Surrogate-model predictions

## sapphire (alumina), complex of Nb incorporated on the Al sublattice and In incorporated on the Al sublattice
ML-estimated HSE results
association energy (In_Al⁰ + Nb_Al²⁺ → (In_Al–Nb_Al)²⁺, > 0 is attractive): 0.07 eV

## CuAu-type In0.5Ga0.5As, complex of Y incorporated on the In sublattice and La incorporated on the Ga sublattice, alloy with ordered site occupancy
surrogate HSE results
association energy (neutral defects, > 0 is attractive): -0.06 eV

## monoclinic hafnium oxide (P21/c), complex of an interstitial N atom and Te incorporated on the O sublattice
estimated HSE results
remark: shallow levels aren't counted
ε(5+/4+) − Ev: 1.08 eV

## 4H-SiC (P63mc), Ta on C's site next to interstitial N
ML-predicted HSE results
association energy (Ta_C¹⁺ + N_i¹⁻ → (Ta_C–N_i)⁰, > 0 is attractive): 1.43 eV

## argutite (germanium dioxide), complex of an interstitial Na atom and an interstitial H atom
surrogate HSE results
association energy (Fermi level at the conduction band minimum, > 0 is attractive): 0.08 eV

## m-zirconia, complex of Ti incorporated on the Zr sublattice and Na incorporated on the Zr sublattice
ML-estimated HSE results
association energy (Na_Zr¹⁺ + Ti_Zr⁰ → (Na_Zr–Ti_Zr)¹⁺, > 0 is attractive): 0.4 eV

## silicon (Si), complex of an interstitial Cu atom and Sr at a substitutional site
ML-HSE results
remark: shallow levels aren't counted
ε(1+/0) − Ev: 0.58 eV

## cubic yttrium oxide (Ia-3), complex of K incorporated on the Y sublattice and Hf incorporated on the Y sublattice
surrogate HSE results
association energy (Hf_Y⁰ + K_Y²⁻ → (Hf_Y–K_Y)²⁻, > 0 is attractive): 0.31 eV

## zinc oxide (ZnO), vacancy-assisted diffusion of substitutional Sr on Zn sites, charge state -2
ML-estimated HSE results
migration barrier: 1.51 eV

## zinc-blende InP (F-43m), Al on In's site next to interstitial Be
ML-predicted HSE results
association energy (Al_In⁰ + Be_i²⁺ → (Al_In–Be_i)²⁺, > 0 is attractive): 0.09 eV

## quartz (silica) (P3221), complex of Fe incorporated on the Si sublattice and Cd incorporated on the Si sublattice
ML-HSE results
association energy (Cd_Si⁰ + Fe_Si⁰ → (Cd_Si–Fe_Si)⁰, > 0 is attractive): 1.33 eV

## HfSiO4 (I41/amd), Lu on Hf's site next to Sc on Si's site
ML-HSE results
remark: shallow levels aren't counted
ε(1−/2−) − Ev: 1.29 eV

## zinc-blende ZnS, complex of Cl incorporated on the S sublattice and Br incorporated on the S sublattice
ML-predicted HSE results
association energy (neutral defects, > 0 is attractive): 1.03 eV

## zinc-blende Si0.5Ge0.5, complex of O incorporated on the Ge sublattice and B incorporated on the Ge sublattice, alloy with ordered site occupancy
ML-predicted HSE results
association energy (B_Ge¹⁻ + O_Ge¹⁺ → (B_Ge–O_Ge)⁰, > 0 is attractive): 0.36 eV

## HfZrO4 (Pc), Ca on Zr's site next to Zn on Hf's site, an ordered alloy
ML-predicted HSE results
remark: shallow levels aren't counted
acceptor ionization energy (0/1−): 1.12 eV

## 2H-MoS2 (P63/mmc), C on S's site next to Hf on Mo's site
ML-estimated HSE results
association energy (C_S⁰ + Hf_Mo⁰ → (C_S–Hf_Mo)⁰, > 0 is attractive): 0.6 eV